Formula, Space group, Functional, Result
ScNbNiRu2C2, P3m1, ML-r²SCAN, imaginary dielectric function ε2 (interband only) at 1 eV 37
GaGePdPtZr, P3m1, ML-r²SCAN, imaginary dielectric function ε2 (interband only) at 0.5 eV 32